Surrogate-model predictions

crystal & space group & system & method & remark & result \\
\hline
anatase TiO2 & - & Be on Ti's site next to Ge on Ti's site & ML-predicted HSE06 & shallow levels aren't counted & transition level above valence band (+1/0) 0.81 eV \\
monoclinic ZrO2 & - & 1NN complex of the Fe interstitial with C on the O sublattice & ML-HSE06 & shallow levels aren't counted & transition level above valence band (-1/-2) 4.4 eV \\
monoclinic HfO2 & P21/c & As-on-Hf substitution immediately neighbouring the Lu_Hf substitutional defect & ML-HSE06 & shallow levels aren't counted & -2/-4 charge-state transition energy above the VBM 5.08 eV \\
α-quartz SiO2 & - & complex of the Hf-on-Si substitution and the Br-on-O substitution at nearest-neighbour separation & ML-predicted HSE06 & shallow levels aren't counted & +2/+1 thermodynamic level (from VBM) 0.4 eV \\
β-Ga2O3 & - & interstitial Ga next to interstitial Mn & ML-HSE06 & shallow levels aren't counted & thermodynamic charge transition level (+4/+3) from the valence band 2.45 eV \\
zinc-blende ZnS & - & N_i-O_i pair & ML-HSE06 & shallow levels aren't counted & transition level above valence band (0/-1) 1.44 eV \\
zinc-blende CdTe & - & Ga on Te's site next to interstitial N & ML-predicted HSE06 & shallow levels aren't counted & ε(0/-1) above the valence band maximum 0.99 eV \\
C & Fd-3m & nearest-neighbour pair of the Fe_i defect and interstitial F & surrogate HSE06 & shallow levels aren't counted & ε(+1/0) above the valence band maximum 1.77 eV \\
zinc-blende AlAs & - & Mo_Al-O_i pair & ML-predicted HSE06 & shallow levels aren't counted & +2/+1 level, VBM-referenced 0.29 eV \\
zinc-blende GaAs & - & substitutional Mn on the Ga sublattice next to a V_Ga vacancy & ML-HSE06 & shallow levels aren't counted & 0/-1 charge-state transition energy above the VBM 0.28 eV \\
rhombohedral LaAlO3 & - & complex of Hf on the Al site and Li replacing a La atom & ML-HSE06 & shallow levels aren't counted & energy of the 0/-1 transition above the valence band top 0.56 eV \\
w-AlN & - & interstitial N atom and the P-on-N substitution side by side & ML-estimated HSE06 & shallow levels aren't counted & position of the +1/0 level above the VBM 2.42 eV \\